# Machine-learning estimates for known or invented materials (not simulated directly)

compound & space group & case & theory & remark & result \\
\hline
amorphous B11Fe72Ti17 alloy & - & - & ML-DFT (r2SCAN) & a learned potential made the glass & formation energy per atom 0.01 eV atom⁻¹ \\
Rb3GaSb2 & Ibam & interstitial hydrogen atom (H_i) & an ML model of the study of a defect (r2SCAN+rVV10, against HSE06's band edges) & further charges may be stable & formation energy of the defect with the Fermi level at mid-gap, under growth conditions that favour it 1.20 eV \\
Ba2EuTe2Cl2 & C2/m & - & ML-hybrid DFT (HSE06) & - & estimated bandgap energy 1.98 eV \\
AgNbO3/Ba0.5Ca0.5SnO3 heterostructure on BiInO3(001) & - & - & an ML model of a dielectric-dependent hybrid+SOC & this method failed a lab check & CBO (second layer − the first layer) 0.24 eV \\
Fe4CoPd3 & Im-3m & - & ML-DFT (r2SCAN) & - & estimated bandgap energy 0.00 eV \\
(01-1) SrIn2As2 surface & P-1 & - & ML-DFT (r2SCAN) & - & ionisation energy 3.87 eV \\
bilayer NbCrSe5 & - & - & ML-r2SCAN+rVV10 & this method failed a lab check & interlayer separation energy 0.411 J/m^2 \\
AgAuZn4 & C2/m & - & ML-DFT (r2SCAN) & - & Drude plasma energy ħΩ_p 8.31 eV \\
(10-11) YHf2 surface & P6/mmm & - & ML-DFT (r2SCAN) & - & work function 3.60 eV \\
Mg2Zn3TeS4 & I-4m2 & tellurium-on-sulfur antisite defect (Te_S), at the allowed chemical potentials that minimize its formation energy & ML-r2SCAN with HSE06 band edges & further charges may be stable & formation energy ΔE_f with the Fermi level at the center of the bandgap 0.11 eV \\
Cu4Ga & I4/m & - & ML-DFT (PBEsol) & - & modulus of rigidity (G) 44.5 GPa \\
Y2ZrIn2Se7 & P-1 & - & ML-DFT (r2SCAN) & - & high-frequency dielectric constant 8.9 \\